Surrogate-model predictions for possibly hypothetical materials (not simulated directly):

single-layer arsenene contacted by Pb (111) / ML-r²SCAN+rVV10 / unrelaxed work of separation W_sep: 0.41 J/m2
a-SiO2/a-HfO2 heterostructure with a ternary oxide interlayer of 75 cation% Sn and 25 cation% Ba / ML-DFT (r2SCAN) (remark: a learned potential made the glass; this method failed a lab check; the HfO2 is largely crystalline) / threshold voltage shift: -0.442 V